Surrogate-model predictions

germanium, Pt on the Ge sublattice next to an interstitial Fe atom
functional: ML-HSE06
remark: shallow levels aren't counted
thermodynamic charge transition level (+1/0) from the valence band: 0.09 eV

orthorhombic Si2N2O, Sc atom occupying a Si site paired with Sn on the Si site
functional: ML-HSE06
binding energy (positive if they attract) (Sc_Si(-1) + Sn_Si(0) → Sc_Si–Sn_Si(-1)): 0 eV

ZrSiO4 in I41/amd, Fe occupying one Zr site in the first coordination shell of substitutional P on the Si site
functional: ML-estimated HSE06
binding energy (positive if they attract) (Fe_Zr(+1) + P_Si(+1) → Fe_Zr–P_Si(+2)): -0.27 eV

zinc-blende GaAs in F-43m, Zn on Ga's site next to interstitial Be
functional: ML-predicted HSE06
association energy for Zn_Ga(-1) + Be_i(+2) → Zn_Ga–Be_i(+1): 0.94 eV

NiSi2 in Fm-3m, Ga on Ni moving with a neighbouring V_Ni, fluorite-type
functional: surrogate r2SCAN
kinetic barrier to long-range diffusion: 3.42 eV

zinc-blende GaSb, complex of Se on the Sb sublattice and one As atom in place of a host Sb atom at nearest-neighbour separation
functional: ML-estimated HSE06
neutral-state association energy: 0.01 eV

bulk 2H-WS2, nearest-neighbour pair of Nb occupying one W site and Ca on the W sublattice
functional: ML-estimated HSE06
charge-conserving binding energy for Ca_W(-2) + Nb_W(-1) → Ca_W–Nb_W(-3): -1.12 eV

CaF2 in Fm-3m, -1 state of the interstitial As atom, fluorite-type
functional: ML-predicted r2SCAN
migration barrier: 0.73 eV

ZnTe in F-43m, Na_Zn-Na_Zn pair
functional: ML-predicted HSE06
remark: shallow levels aren't counted
energy of the -1/-2 transition above the valence band top: 0.28 eV

BAs, +1 state of vacancy-mediated La_B (V_B partner), zinc-blende
functional: ML-estimated r2SCAN
hopping barrier for long-range diffusion: 4.13 eV

diamond, Sc-on-C substitution adjacent to the H_i defect
functional: ML-estimated HSE06
fixed-charge binding energy (q = -2): -0.76 eV

zinc-blende ZnS in F-43m, Zn-on-S substitution paired with the Hf_Zn substitutional defect at nearest-neighbour distance
functional: surrogate HSE06
remark: shallow levels aren't counted
thermodynamic charge transition level (+4/+2) from the valence band: 0.87 eV

α-Al2O3, nearest-neighbor pair of substitutional P on the Al sublattice and F on the O site
functional: ML-predicted HSE06
remark: shallow levels aren't counted
E(+1/-1) − E_VBM: 5.6 eV

zincite (ZnO), nearest-neighbor pair of titanium on the zinc site and substitutional tantalum on the zinc sublattice
functional: ML-HSE06
binding energy (positive if they attract) (Fermi level at the valence band's top): -2.2 eV

wurtzite GaN in P63mc, complex of a Si_Ga substitution and a V_N vacancy
functional: surrogate HSE06
remark: shallow levels aren't counted
transition level above valence band (+1/0): 2.63 eV

GaP in F-43m, interstitial Zr atoms [0], zinc-blende
functional: ML-estimated r2SCAN
migration barrier: 1.55 eV

Hf0.5Zr0.5O2 in hafnia's polar orthorhombic form, with Hf and Zr in alternate (001) planes, Na_i-O_i complex
functional: surrogate HSE06
remark: shallow levels aren't counted
transition level for +2/+1 relative to the VBM: 0.62 eV

garnet Y3Al5O12, interstitial As atoms in the -1 charge state
functional: ML-r2SCAN
migration barrier: 0.71 eV

CuAu-I ordered InGaAs2, Zn at a site normally held by Ga paired with Ca on the Ga sublattice at nearest-neighbour distance, an ordered alloy
functional: ML-estimated HSE06
equilibrium binding energy at the conduction band's bottom: -0.31 eV

wurtzite AlN in P63mc, Re at an Al site next to a W atom occupying an Al site
functional: ML-HSE06
binding energy (attraction positive) for Re_Al(+1) + W_Al(+2) → Re_Al–W_Al(+3): -0.59 eV

Sc2O3 in Ia-3, migration of interstitial Be, bixbyite, charge +2
functional: estimated r2SCAN
hopping barrier for long-range diffusion: 1.84 eV

wurtzite BeO, C_O-I_O pair
functional: estimated HSE06
remark: shallow levels aren't counted
ε(+3/+2) measured down from the conduction band edge: 7.61 eV

ZrO2, diffusing Ta interstitials [+4], monoclinic
functional: ML-predicted HSE06
energy barrier for diffusion (excluding formation): 2.27 eV

SiGe, ordered as zinc blende (the real alloy is random), interstitial Cu next to interstitial Ni
functional: ML-HSE06
remark: shallow levels aren't counted
E(+1/-1) − E_VBM: 0.93 eV